Correction: the ML-estimated formation enthalpy of Sr₃U₃Mo₂O₁₆ is -3.2 eV/atom.